Estimated by a model fitted to DFT

Calculations on FeNi3(110) (Pm-3m)/MgTiO3(0001) (R-3) with estimated r2SCAN+rVV10 (remark: this method failed a lab check: work of separation) yield an interface separation energy of 1.59 J m-2.
With estimated r2SCAN+rVV10, we obtain for Cu2SnTe3(101) (Imm2)/NbSi2(0001) (P6222) an interface separation energy of 1.75 J m-2.
With estimated r2SCAN+rVV10, we obtain for Sc2Si2O7(110) (C2/m)/Si(100) (Fd-3m) an interface separation energy of 0.69 J m-2.
With estimated r2SCAN+rVV10, we obtain for W5Si3(110) (I4/mcm)/Ta(110) (Im-3m) an interface separation energy of 5.01 J m-2.
Calculations on YNi2(100) (Fd-3m)/NaAlF4(010) (Cmcm) with estimated r2SCAN+rVV10 (remark: this method failed a lab check: work of separation) yield an interface separation energy of 0.44 J m-2.
With estimated r2SCAN+rVV10, we obtain for ZrW2(110) (Fd-3m)/RbI(110) (Fm-3m) (remark: this method failed a lab check: work of separation) an interface separation energy of 0.74 J m-2.
With estimated r2SCAN+rVV10, we obtain for P-3m1 SrMg2Sb2(0001) on R-3m TlBiTe2(0001) an interface separation energy of 0.57 J m-2.
With estimated r2SCAN+rVV10, we obtain for Zr5Ge3(10-10) (P63/mcm)/SrN2O6(110) (Pa-3) (remark: this method failed a lab check: work of separation) an interface separation energy of 3.97 J m-2.